{"formula": "a-HfO2 covered by crystalline Zr3WN4", "xc": "ML-r²SCAN", "remark": "a learned potential made the glass", "work of adhesion Wad for rigid separation [J/m2]": 1.77}
{"formula": "Al3Ti on amorphous Al2O3", "xc": "ML-r²SCAN", "remark": "a learned potential made the glass", "work of adhesion Wad for rigid separation [J/m2]": 1.53}
{"formula": "a-HfO2 covered by BiSi", "xc": "ML-r²SCAN", "remark": "a learned potential made the glass", "work of adhesion Wad for rigid separation [J/m2]": 0.58}
{"formula": "a-Al2O3 covered by Zr3Be", "xc": "ML-r²SCAN", "remark": "a learned potential made the glass", "work of adhesion Wad for rigid separation [J/m2]": 3.59}
{"formula": "a-HfSiO4 covered by crystalline CeC, with 2 interfacial O atoms per nm²", "xc": "ML-r²SCAN", "remark": "a learned potential made the glass", "work of adhesion Wad for rigid separation [J/m2]": 2.41}
{"formula": "a-HfSiO4 covered by Pd3Ta", "xc": "ML-r²SCAN", "remark": "a learned potential made the glass", "work of adhesion Wad for rigid separation [J/m2]": 0.84}
{"formula": "a-ZrO2 covered by Cr3Pt", "xc": "ML-r²SCAN", "remark": "a learned potential made the glass", "work of adhesion Wad for rigid separation [J/m2]": 2.87}
{"formula": "Y3Ni on amorphous Al2O3 with 2 O/nm² between them", "xc": "ML-r²SCAN", "remark": "a learned potential made the glass", "work of adhesion Wad for rigid separation [J/m2]": 3.74}
{"formula": "a-HfO2 covered by crystalline Zr3MoN4", "xc": "ML-r²SCAN", "remark": "a learned potential made the glass", "work of adhesion Wad for rigid separation [J/m2]": 2.35}
{"formula": "a-SiO2 covered by Ru3Ir", "xc": "ML-r²SCAN", "remark": "a learned potential made the glass", "work of adhesion Wad for rigid separation [J/m2]": 0.85}
{"formula": "Nb3Zr on amorphous Al2O3 with 4.5 O/nm² between them", "xc": "ML-r²SCAN", "remark": "a learned potential made the glass", "work of adhesion Wad for rigid separation [J/m2]": 2.59}
{"formula": "a-SiO2 covered by Ca3Y", "xc": "ML-r²SCAN", "remark": "a learned potential made the glass", "work of adhesion Wad for rigid separation [J/m2]": 3.42}
{"formula": "a-Al2O3 covered by largely disordered La", "xc": "ML-r²SCAN", "remark": "a learned potential made the glass", "work of adhesion Wad for rigid separation [J/m2]": 3.67}
{"formula": "a-SiO2 covered by largely disordered Y3Mg", "xc": "ML-r²SCAN", "remark": "a learned potential made the glass", "work of adhesion Wad for rigid separation [J/m2]": 3.70}
{"formula": "a-Al2O3 covered by crystalline Ti3Os", "xc": "ML-r²SCAN", "remark": "a learned potential made the glass", "work of adhesion Wad for rigid separation [J/m2]": 4.05}
{"formula": "a-Al2O3 covered by Os3Sr", "xc": "ML-r²SCAN", "remark": "a learned potential made the glass", "work of adhesion Wad for rigid separation [J/m2]": 1.76}